## F-43m CuCl(110)/P6_3mc BeO(0001)B, coincidence cell 3
ML-r2SCAN+rVV10 with HSE06 band edges results
hole barrier from CuCl into BeO: 3.28 eV

## Cmcm InPO4(011)/Pnma SrGd2O4(001)
ML-r2SCAN+rVV10 with HSE06 band edges results
remark: 4f levels left out
hole barrier from InPO4 into SrGd2O4: -1.22 eV

## P-421m BaSe3(100) on R-3c Al2O3(11-23)
ML-r2SCAN+rVV10 with HSE06 band edges results
hole barrier from BaSe3 into Al2O3: 2.67 eV

## I4/mmm Ba4Sb2O(001) on P4/mbm RbAlF4(001)
ML-r2SCAN+rVV10 with HSE06 band edges results
hole barrier from Ba4Sb2O into RbAlF4: 4.92 eV

## P-4m2 InGaP2(001) [zincblende (100)]/R3m InSe(0001)
ML-r2SCAN+rVV10 with HSE06 band edges results
hole barrier from InGaP2 into InSe: 1.07 eV

## P6_3/mmc K3As(10-10)/Pn-3m Cu2O(110)
ML-r2SCAN+rVV10 with HSE06 band edges results
hole barrier from K3As into Cu2O: 0.71 eV

## P-3m1 ZrSe2(0001)/Fm-3m Cs2ZrCl6(111)
ML-r2SCAN+rVV10 with HSE06 band edges results
hole barrier from ZrSe2 into Cs2ZrCl6: 1.92 eV

## F-43m GaAs(100)/I-42d AgAlSe2(101), coincidence cell 3
ML-r2SCAN+rVV10 with HSE06 band edges results
hole barrier from GaAs into AgAlSe2: 1.10 eV